Surrogate-model predictions

Calculations on the hexagonal Ho (10-10)/cubic PrCd (100) interface with surrogate r2SCAN+rVV10 yield a work of separation (WoS) of 2.32 J/m².